Rough figures, taken from calculations and perturbed at random

formula	space group	case	method	remark	result
monoclinic HfO2	P21/c	La_Hf-Y_Hf complex	approximate HSE06	-	binding energy when E_F lies at the conduction band's bottom 0.06 eV
rock-salt MgO	-	nearest-neighbour configuration of a vacancy left by a missing O atom and substitutional Na on the Mg site	approximate HSE06	-	binding energy for Na_Mg(-1) + v_O(0) → Na_Mg–v_O(-1) 0.09 eV
wurtzite GaN	-	Mg on Ga's site next to a vacancy of Ga	approximate HSE06	Mg_Ga–v_Ga(-4) may not be converged; Mg_Ga–v_Ga can rearrange into a lower defect	binding energy (positive if they attract) (Mg_Ga(-1) + v_Ga(-3) → Mg_Ga–v_Ga(-4)) -1.9 eV
wurtzite ZnO	P63mc	nearest-neighbor pair of a Zn_i interstitial and a N_O substitution	approximate HSE06	-	charge-neutral pair binding energy 2.89 eV